Rough figures, taken from calculations and perturbed at random

Task: estimate the approximate HSE06 result for the Ca–Mg complex (Ca(Hf)–Mg(Hf)) in m-hafnium oxide (remark: Ca_Hf–Mg_Hf(-4) may not be converged).
Answer: binding energy of the complex for Fermi energy at the conduction band edge (energy cost of separating the pair) -0.4 eV

Q: What does approximate HSE06 give for the N–Ga complex (N(O)–Ga(i)) in beta-gallium oxide (remark: N_O–Ga_i(+4) may not be converged)?
A: The transition level (4+/2+) below E_c is 3.45 eV.